{"compound": "AlP–AlAs0.6875P0.3125 heterointerface, coherently strained to (001)-oriented GaAs", "method": "ML-HSE06 + SOC", "remark": "this method failed a lab check", "valence-band edge of AlP above that of AlAs0.6875P0.3125 [eV]": -0.25}
{"compound": "NbSb2(20-1) [C2/m] grown on CaNd2O4(112) [I4_1/a]", "method": "ML-r2SCAN+rVV10", "remark": "this method failed a lab check", "separation work [J/m²]": 0.96}
{"compound": "Y3Ca3Na2Cs3Te11", "space_group": "P1, triclinic", "method": "ML-r2SCAN+rVV10", "remark": "without LO-TO splitting", "ω_max(Γ) [cm-1]": 211}
{"compound": "(1 0 0) W2HfO8 surface", "space_group": "C2/m, monoclinic", "method": "an ML model of the study of adsorption in HSE06+D4 (starting from r2SCAN's structures)", "adsorption energy ΔE_N calculated with HSE06+D4 [eV]": 2.67}